Output of a DFT surrogate for known or invented materials (not simulated directly)

With ML-HSE06, we obtain for the (1 0 0) face of radium chromium oxide RaCr₂O₆ [C2/m, monoclinic] (from the bulk band edges) an ionization potential (IP) of 7.12 eV.